Estimated by a model fitted to DFT

ML-r²SCAN+rVV10 gives cubic CuBr (110) with a cubic Rb₂O (110) overlayer an ideal work of separation (W_sep) of 0.6 J m-2.